# Properties predicted by machine learning for real and hypothetical materials

Hf24Ti7OsO64 in Cm, 300 K | ML-r2SCAN | lattice thermal conductivity κl in the absence of isotopic disorder: 4 W m-1 K-1
LiMgF3 in Pnma, 300 K | ML-r2SCAN | lattice thermal conductivity κl in the absence of isotopic disorder: 4 W m-1 K-1
NaPrSeS in P4/mmm, 300 K | ML-r2SCAN+rVV10 | lattice thermal conductivity κl in the absence of isotopic disorder: 5 W m-1 K-1
Na3Cr2PuS6 in C2/m, 300 K | ML-r2SCAN | lattice thermal conductivity κl in the absence of isotopic disorder: 4 W m-1 K-1
Hg3BeS4 in P1, 300 K | ML-r2SCAN+rVV10 | lattice thermal conductivity κl in the absence of isotopic disorder: 0.5 W m-1 K-1
CaGe2O5 in P-1, at 300 K | ML-r2SCAN | lattice thermal conductivity κl in the absence of isotopic disorder: 7 W m-1 K-1
LaTl2BO4 in P43, 300 K | ML-r2SCAN | lattice thermal conductivity κl in the absence of isotopic disorder: 0.8 W m-1 K-1
Mg3ZrS4 in P63/mmc | ML-r2SCAN+D4 | r2SCAN-BTE orientationally averaged lattice thermal conductivity at 300 K in the isotopically pure limit: 9 W m-1 K-1
KAs in C2/m, 300 K | ML-r2SCAN+rVV10 | lattice thermal conductivity κl in the absence of isotopic disorder: 1.0 W m-1 K-1
Cs2RbLiTl4Te8 in Cc, 300 K | ML-r2SCAN+rVV10 | lattice thermal conductivity κl in the absence of isotopic disorder: 0.24 W m-1 K-1
KErCdTe3 in Cmcm, 300 K | ML-r2SCAN+rVV10 | lattice thermal conductivity κl in the absence of isotopic disorder: 1.0 W m-1 K-1
zinc pyrovanadate (Zn2V2O7) in P-1 | ML-r2SCAN | r2SCAN-BTE orientationally averaged lattice thermal conductivity at 300 K in the isotopically pure limit: 2.4 W m-1 K-1
BaScAgBTe4 in C2, at 300 K | ML-r2SCAN+rVV10 | lattice thermal conductivity κl in the absence of isotopic disorder: 0.6 W m-1 K-1
Cd4In3Ag3S10 in C2/m | ML-r2SCAN+rVV10 | r2SCAN-BTE orientationally averaged lattice thermal conductivity at 300 K in the isotopically pure limit: 0.9 W m-1 K-1
Po2SnS6 in C2/m, at 300 K | ML-r2SCAN+rVV10 | lattice thermal conductivity κl in the absence of isotopic disorder: 3 W m-1 K-1
Sr2OF2 in I4/mmm, 300 K | ML-r2SCAN | lattice thermal conductivity κl in the absence of isotopic disorder: 6 W m-1 K-1
Mn2BeIn7As9 in P63mc, 300 K | ML-r2SCAN | lattice thermal conductivity κl in the absence of isotopic disorder: 9 W m-1 K-1
BeAl2VTe5 in P21, 300 K | ML-r2SCAN+rVV10 | lattice thermal conductivity κl in the absence of isotopic disorder: 8 W m-1 K-1
Mg3AlTl2F11 in P-31c | ML-r2SCAN | r2SCAN-BTE orientationally averaged lattice thermal conductivity at 300 K in the isotopically pure limit: 1.4 W m-1 K-1
Th5Te3Se2S5 in P-62m, at 300 K | ML-r2SCAN | lattice thermal conductivity κl in the absence of isotopic disorder: 2.6 W m-1 K-1
SrMgB2O5 in P21/c, 300 K | ML-r2SCAN | lattice thermal conductivity κl in the absence of isotopic disorder: 2.5 W m-1 K-1
Ge4SnTe5 in R-3m | ML-r2SCAN+rVV10 | r2SCAN-BTE orientationally averaged lattice thermal conductivity at 300 K in the isotopically pure limit: 1.9 W m-1 K-1
MgPSeS2 in C2/m | ML-r2SCAN+rVV10 | r2SCAN-BTE orientationally averaged lattice thermal conductivity at 300 K in the isotopically pure limit: 6 W m-1 K-1
Na10Hf5Zn2Co3S8O12 in C2/c, at 300 K | ML-r2SCAN+U | lattice thermal conductivity κl in the absence of isotopic disorder: 2.5 W m-1 K-1